Approximate values from a learned model for known or invented materials (not simulated directly)

With ML-r²SCAN+rVV10, we obtain for CoAl(110) on YF3(010) (β-YF3 structure) (remark: this method failed a lab check) a work of interfacial separation per unit area of 0.35 J/m2.
With ML-r²SCAN with HSE06 band edges, we obtain for an oxygen vacancy in Na2Mn6Ga7O20 in C2/c, #15 (at the chemical potential limit most favorable to the defect) (remark: further charges may be stable) a formation energy for EF in the middle of the band gap of 1.20 eV.
With an ML model of the study of a defect (r²SCAN, against HSE06's band edges), we obtain for an interstitial fluorine atom in C12H18NiO4 in P-1, #2 (remark: further charges may be stable) a defect formation enthalpy at mid-gap EF under the growth conditions most favourable to the defect of 1.43 eV.
Calculations on Y4Ge3 in I-43d, #220 with ML-LDA yield a rigidity modulus of 47.0 GPa.
With ML-HSE06, we obtain for CsKCdCl4 in P1 an estimated VBM–CBM gap of 5.20 eV.
Calculations on a (2-1-11)-oriented surface of Nb6P in P-31m, #162 with ML-RPBE yield a DFT-RPBE adsorption energy E_ads of O of -2.53 eV.
Calculations on HfGa3 on ZnS(001) with ML-r²SCAN yield an interface energy E_int of 0.54 J/m2.
Calculations on Bi3AlTe6 in Cmc21 with ML-r²SCAN+rVV10 (remark: without LO-TO splitting) yield a highest phonon wavenumber at q = 0 (without LO–TO splitting) of 300 cm⁻¹.